Approximate values: calculated results with some random noise added.

In approximate DFT-r2SCAN, the migration barrier in all three dimensions associated with diffusion of interstitial Mo in zinc selenide (q = +3, unpaired electrons: 3) is about 1.1 eV.
In this work, the E_c(SrZrN2) - E_c(ScTaO4) for the SrZrN2(10-14)/ScTaO4(010) heterojunction at the approximate r2SCAN+rVV10 with HSE06 band edges level is -2.0 eV.
The approximate r2SCAN (Ansatz, unrelaxed, spin orbit: False) value of the ΔSBH for electrons for a-Hf0.50Si0.50/Si contact sample #4 with Si-site B in the film (site #1, neighbors 3 × Hf, 3 × Si) is about 0.08 eV.
Approximate DFT-HSE06 energy for Si-site substitution in the second Si0.5Ge0.5 atomic layer with respect to the main interfacial site for In replacing Ge or Si at the interface between Si0.5Ge0.5 and the Si(111) substrate (1.95×10¹⁴ per cm²) (remark: the alloy is an ordered stand-in): 0.0 eV.
For interstitial F neighboring a Mg substitutional on Hf in m-hafnium oxide (remark: Mg_Hf–F_i(-1) can rearrange into a lower defect; Mg_Hf–F_i can rearrange into a lower defect; the host may rearrange around F_i(0); F_i can rearrange into a lower defect), we find the approximate DFT-HSE06 E_bind (neutral pair from neutral constituents, positive if bound) to be about 0.0 eV.
The E_c(WO3) - E_c(NaN3) obtained with approximate r2SCAN+rVV10 with HSE06 band edges for the WO3(001)/NaN3(01-12) heterojunction is about -4.7 eV.
This section concerns v_O-mediated F_O diffusion in tetragonal tin monoxide (P4/nmm, q = +1), whose migration energy barrier E_m parallel to the (0 0 1) plane in approximate DFT-r2SCAN is 1.1 eV.
For a vacancy of Zn next to a vacancy of Zn in wurtzite ZnO (P63mc) (remark: the host may rearrange around v_Zn–v_Zn(0); the host may rearrange around v_Zn–v_Zn(-1)), we find the approximate DFT-r2SCAN charge-state transition level (0/1−) referenced to the VBM to be -0.1 eV.
The E_c(ZrSeS) - E_c(ZrSSe) that approximate r2SCAN+rVV10 with HSE06 band edges assigns to the ZrSeS/ZrSSe vdW heterojunction is 0.06 eV.
